Estimates, from a fitted model

# ML-estimated band gap energy [eV]; ML-estimated volume per atom [Å³]; ML-estimated formation enthalpy [eV/atom]
Y2Ge2Se7 = 1.64 26.2 -1.14
Ge3PS4F3 = 3.24 22.2 -1.13
Cr0.7Li4.3O6Se = 2.98 9.67 -1.98
Li3InBiHO5 = 3.27 11.39 -1.72
LuAuS3 = 1.81 22.5 -1.09
rhombohedral AgCd4As3 (R-3m) = 0.44 22.9 -0.15
MgCd2Te1.5S1.5 = 2.30 28.3 -0.85
Zn6In2Te3W3O24 = 3.93 13.85 -1.77